GaAs1−xPx (x = 0.125)/AlxGa1−xAs (x = 0.6875) heterostructure, pseudomorphic on AlP0.75Sb0.25(001)
functional: ML-HSE06 + spin-orbit coupling
remark: this method failed a lab check
valence-band offset (GaAs0.875P0.125 minus Al0.6875Ga0.3125As): 0.35 eV

In0.1875Al0.125Ga0.6875As0.5P0.5/AlAs1−xSbx (x = 0.875) heterostructure, pseudomorphic on In0.375Ga0.625As(001)
functional: ML-HSE06 + spin-orbit coupling
remark: this method failed a lab check
valence-band offset (In0.1875Al0.125Ga0.6875As0.5P0.5 minus AlAs0.125Sb0.875): -0.55 eV

In0.3125Ga0.6875As0.25Sb0.75/InAs heterostructure, pseudomorphic on In0.9375Ga0.0625As(110)
functional: ML-HSE06 + spin-orbit coupling
remark: this method failed a lab check
valence-band offset (In0.3125Ga0.6875As0.25Sb0.75 minus InAs): 0.57 eV

InP/In0.0625Al0.75Ga0.1875As on GaAs(001)
functional: ML-HSE06 + spin-orbit coupling
remark: this method failed a lab check
valence-band offset (InP minus In0.0625Al0.75Ga0.1875As): 0.08 eV